## (100)-oriented åkermanite-type Sr2CoSi2O7 surface, from the bulk band edges
ML-r²SCAN+U results
ionization potential: 5.84 eV

## Al3Mo3Sb4Zn10 (R3m)
ML-r²SCAN+rVV10 results
formation energy: -0.06 eV/atom

## C13H14O5 (P21)
ML-r²SCAN+rVV10 results
shear modulus: 5.7 GPa

## monoclinic bismuth niobate (P2/c)
ML-hybrid DFT (HSE06) results
formation energy: -2.10 eV/atom

## (010)-oriented triclinic Sr3Lu2O6 surface (P1)
ML-r²SCAN+rVV10 results
surface energy: 1.19 J/m2

## NaSm2NpO6 (P21/c), (11-3) surface
ML-DFT (r2SCAN) results
surface energy: 0.95 J/m2

## triclinic In3SbSe6 (P-1), indium vacancy, optimal growth conditions for forming the defect
ML-r²SCAN+rVV10 with HSE06 band edges results
remark: further charges may be stable
formation energy with Fermi level in mid gap: 0.87 eV

## orthorhombic La3MoO7 (P2_12_12_1)
ML-r²SCAN+U results
remark: without LO-TO splitting
highest zone-center phonon: 759 cm-1

## triclinic Y4Te3Se3 (P1)
ML-HSE06 with spin–orbit coupling results
hole mass: 0.44 m_e

## bilayer Li2Pt(OH)6
ML-r²SCAN+rVV10 results
remark: this method failed a lab check
work of separation: 0.720 J/m²

## WTiSiOx glass (W:Ti:Si = 80:10:10)
ML-r²SCAN+rVV10 results
remark: a learned potential made the glass
density: 4.97 g/cm³

## (0001)-oriented hexagonal Sc2Co3Ga surface (P6_3/mmc)
ML-DFT (r2SCAN) results
surface energy: 1.90 J/m2

## orthorhombic Th2AgS (Cmcm), neutral silver vacancy, under silver-rich conditions
ML-DFT (r2SCAN) results
formation energy: 1.39 eV

## Mg4CdS5 (R-3m)
ML-DFT (r2SCAN) results
bulk modulus: 81 GPa

## tetragonal PrWO4 (I4_1/a)
ML-hybrid DFT (HSE06) results
electronic permittivity: 4.33

## (001)-oriented orthorhombic TiPd2Au surface (Pmmn)
ML-r²SCAN+rVV10 results
work function: 4.82 eV

## triclinic AlGaCu2SnGeS8 (P-1), aluminum vacancy
ML-r²SCAN with HSE06 band edges results
remark: further charges may be stable
transition level above valence band (0/-1): 0.51 eV

## La6Ce2Te9O3 (C2/c), (100) surface, from the bulk band edges
ML-r²SCAN+rVV10 results
ionization potential: 4.00 eV

## trigonal CsYCdCl6 (P312)
ML-DFT (r2SCAN) results
electronic permittivity by r2SCAN: 2.58

## Ti5Ge3 contact to AlP(001)
ML-DFT (r2SCAN) results
interface energy: 0.59 J/m²

## HfNi2Ga contact to CdS(0001)
ML-r²SCAN with HSE06 band edges results
remark: this method failed a lab check
electron barrier: -0.30 eV

## monoclinic LiNpZnCdF8 (Pc)
ML-r²SCAN+U results
estimated band gap: 1.76 eV

## junction between In0.125Al0.375Ga0.5N and In0.0625Al0.3125Ga0.625N on a (0001) AlN substrate
ML-HSE06 with spin–orbit coupling results
remark: this method failed a lab check
electron barrier from the first layer into the second: 0.15 eV

## tetragonal La2TiZnSb2O2 (P-4m2)
ML-DFT (r2SCAN) results
shear modulus: 35.1 GPa

## MgS/InP on GaAs(001)
ML-HSE06 with spin–orbit coupling results
remark: this method failed a lab check
hole barrier from the first layer into the second: -2.22 eV

## orthorhombic CsK2HgCl5 (Immm), chlorine-on-cesium antisite, optimal growth conditions for forming the defect
ML-r²SCAN+rVV10 with HSE06 band edges results
remark: further charges may be stable
formation energy with Fermi level in mid gap: 1.18 eV

## Hf in W at 900 K
ML-DFT (r2SCAN) results
free energy of segregation to grain boundaries: -0.61 eV

## tetragonal Rb2Na2CdHgTe4 (I-4m2)
ML-r²SCAN+rVV10 results
electron effective mass: 0.197 m_e

## tetragonal Nb2S (P-4m2)
ML-r²SCAN+rVV10 results
plasma frequency: 2.52 eV

## junction between β-Al1.5In0.25Ga0.25O3 and β-Al1.25In0.25Ga0.5O3 on a (010) β-Al1.25Ga0.75O3 substrate
an ML model of a dielectric-dependent hybrid with spin–orbit coupling results
remark: this method failed a lab check
hole barrier from the first layer into the second: -0.05 eV

## C12H6Li2O4 (P21/c)
ML-r²SCAN+rVV10 results
hole mass: 5.5 m_e

## La-Si-O-N glass (cation ratio La:Si = 66:34, N/(N+O) = 0.08)
ML-DFT (r2SCAN) results
remark: a learned potential made the glass
formation energy: -3.30 eV/atom